Estimates, from a fitted model

Columns: ML-estimated volume per atom [Å³/atom]; ML-estimated Debye temperature θ_D [K]; ML-estimated thermal conductivity k [W/(m K)]
In<sub>2</sub>CrF<sub>6</sub> 15.55 211 1.7
Ge<sub>3</sub>H<sub>10</sub>PI 15.76 186 2.3
SrK4Se12Mo3 29.9 155 0.8
Rb2TiI6 40.8 109 0.45
TlVS<sub>3</sub> 22.2 190 0.73
Eu<sub>2</sub>IrMgS<sub>6</sub> 20.5 272 2.3
Ba<sub>0.1</sub>K<sub>0.9</sub>SbO<sub>3</sub> 15.42 397 3.2
TeRuAl 19.77 295 14
RbAu2(SO4)4 14.71 230 2.8
MnAu<sub>2</sub>Rh 15.55 225 38
Ce2As7Br2O17 15.86 295 2.4
Ba0.72Co1.28MnO4 12.19 383 2.2
NaGaSe<sub>2</sub> 24.2 207 1.6
MoCo<sub>2</sub> 12.17 481 20
Zn<sub>2</sub>LuRuO<sub>6</sub> [P2<sub>1</sub>/c] 11.32 418 2.7
Mg<sub>2</sub>C<sub>3</sub>(ClO<sub>2</sub>)<sub>2</sub> 16.37 332 3.8